1. amorphous Ga2O3 on a Ga2AsSb substrate: ML-r2SCAN with hybrid band edges (remark: a learned potential made the glass; this method failed a lab check) electron barrier 0.24 eV
2. amorphous Er0.7Zn0.3O1.35 on a 1L-WSe2 substrate: ML-r2SCAN with hybrid band edges (remark: a learned potential made the glass; this method failed a lab check; 4f levels left out) electron barrier 1.88 eV